# Neural-network predictions for materials that may not exist (not simulated directly)

Within ML-r2SCAN with hybrid band edges, the Si0.6Ga0.4Te1.8/GaN interface (remark: a learned potential made the glass; this method failed a lab check) is found to have an electron barrier of 1.13 eV.

Within ML-r2SCAN+rVV10 with HSE06 band edges, Ba substituting for Rb in RbDyS2 (space group R-3m) (Δμ at the growth limit of lowest defect ΔH_f) (remark: further charges may be stable) is found to have a formation energy with Fermi level in mid gap of -0.88 eV.

1L-ZrS2 on a ZrN(100) electrode was studied in ML-r2SCAN+rVV10, where its unrelaxed work of separation equals 1.95 J/m².

amorphous germanium aluminum oxynitride (Al/(Ge+Al) = 0.45, N/(N+O) = 0.3) was studied in an ML model of a learned potential, where its density equals 3.59 g/cm³.

CdS(000-1) contacted by K was studied in ML-r2SCAN, where its interface energy equals -1.99 J/m².

amorphous Ta0.3Si0.35N0.31H0.04 (2.497 g/cc) was studied in ML-r2SCAN+rVV10 (remark: a learned potential made the glass), where its formation energy equals -0.60 eV/atom.

Within ML-r2SCAN, RbBiO2 (space group C2/c) is found to have a mean linear thermal expansion at 300 K of 19.6 ppm/K.

Sn2Te3Ir5I5 (space group P-1) was studied in ML-r2SCAN+rVV10, where its hole mass equals 0.98 m_e.

Within ML-r2SCAN+rVV10, amorphous Ge72Sr16Na12 oxide (remark: a learned potential made the glass) is found to have a Young's modulus of 57 GPa.

HgH12C8SeSN2 (space group C2/c) was studied in ML-HSE06, where its estimated band gap equals 3.66 eV.

a cubic ZrMo2(111)/tetragonal Ga2AsP(100) [zincblende (110)] Schottky contact was studied in ML-r2SCAN+rVV10 with HSE06 band edges (remark: this method failed a lab check), where its electron barrier equals 0.92 eV.

Within ML-r2SCAN, the Chevrel-phase LaMo6S8 (01-12) surface is found to have a work function of 5.02 eV.

Ca2VZn2O6F7 (space group P4/mmm) was studied in ML-r2SCAN+rVV10, where its estimated band gap equals 1.18 eV.

the Eu3PbO (110) surface (space group Pm-3m) was studied in ML-r2SCAN, where its surface energy equals 0.80 J/m².

Within ML-DD-RSH-CAM, a H interstitial in YSeF (space group P4/nmm) (remark: further charges may be stable) is found to have a transition level above valence band (+1/0) of 2.09 eV.

A neutral O-site vacancy in K2Sn(AsO4)2 (space group P-3) (O-rich conditions) was studied in ML-r2SCAN, where its formation energy equals 2.32 eV.

Mg2TeSe (space group Pmmn) (temperature: 300) was studied in ML-r2SCAN, where its mean lattice thermal conductivity with one isotope of each element at 300 K by the Boltzmann equation in r2SCAN equals 2.86 W/(m K).

Within ML-r2SCAN, Nb3MoInB4 (space group Immm) is found to have a plasma frequency of 3.53 eV.

a hexagonal Ti(10-10)/tetragonal Zr3GeO8(103) Schottky contact, coincidence cell 2 was studied in ML-r2SCAN+rVV10 with HSE06 band edges (remark: this method failed a lab check), where its electron barrier equals 1.15 eV.

β-Al0.25In0.5Ga1.25O3/β-Al0.75In0.5Ga0.75O3 on β-Al0.5Ga1.5O3(−201) was studied in an ML model of a dielectric-dependent hybrid + spin-orbit coupling (remark: this method failed a lab check), where its hole barrier from the first layer into the second equals 0.09 eV.

amorphous W0.74Nb0.26 was studied in ML-r2SCAN (remark: a learned potential made the glass), where its density equals 15.58 g/cm³.

Within ML-r2SCAN, the Sc2Hf6N9 (11-22) surface (space group P-31m) is found to have a work function of 2.51 eV.

a hexagonal Ti2AlC(0001)/tetragonal Si3Ge(110) [diamond structure (100)] Schottky contact was studied in ML-r2SCAN+rVV10 with HSE06 band edges (remark: this method failed a lab check), where its electron barrier equals 0.35 eV.

P-3m1 MgBr2(0001) on P-43m Cu3NbS4(100) was studied in ML-r2SCAN+rVV10 with HSE06 band edges, where its valence offset (film less substrate) equals -2.91 eV.